Estimated by a model fitted to DFT

| Formula | Method | Remark | Interface separation energy [J m⁻²] |
|---|---|---|---|
| TiSi2 (021) [Cmcm]/cubic Nb3Sn (110) | ML-predicted r2SCAN+rVV10 | - | 4.31 |
| orthorhombic PtGe2 (101)/hexagonal NaO (10-10) | ML-predicted r2SCAN+rVV10 | this method failed a lab check: work of separation | 1.16 |
| fcc Au (111)/tetragonal Pd4S (001) | ML-predicted r2SCAN+rVV10 | - | 2.83 |
| kagome CoSn (0001)/rhombohedral MnTiO3 (0001) | ML-predicted r2SCAN+rVV10 | this method failed a lab check: work of separation | 1.54 |
| rhombohedral Y2C (10-14)/cubic HfN (100) | ML-predicted r2SCAN+rVV10 | - | 1.98 |
| cubic RbAu (110)/tetragonal AgInS2 (110) | ML-predicted r2SCAN+rVV10 | - | 0.86 |
| cubic CoSi2 (111)/rhombohedral RbLuO2 (10-14) | ML-predicted r2SCAN+rVV10 | this method failed a lab check: work of separation | 1.08 |
| hexagonal YCu5 (11-21)/pyrite-type RuTe2 (100) | ML-predicted r2SCAN+rVV10 | this method failed a lab check: work of separation | 2.27 |
| Im-3m Mo(100) on I4/mcm Hf2Si(101) | ML-predicted r2SCAN+rVV10 | - | 4.77 |
| cubic SrO (100)/orthorhombic FeSe2 (010) | ML-predicted r2SCAN+rVV10 | - | 0.49 |
| rhombohedral MoB2 (01-12)/monoclinic Nb2Se (100) | ML-predicted r2SCAN+rVV10 | - | 2.76 |
| fcc Ac (100)/α-Al (111) | ML-predicted r2SCAN+rVV10 | - | 1.85 |
| P4/mmm TiAl(101) on Fd-3m ZnGa2O4(110) | ML-predicted r2SCAN+rVV10 | this method failed a lab check: work of separation | 2.73 |
| tetragonal Hf2Ge (101)/cubic TaC (100) | ML-predicted r2SCAN+rVV10 | - | 2.77 |
| cubic Na2Se (111)/cubic Xe (110) | ML-predicted r2SCAN+rVV10 | - | 0.12 |
| Pnma Co2Si(101) on P63/mmc Li3P(10-10) | ML-predicted r2SCAN+rVV10 | this method failed a lab check: work of separation | 1.81 |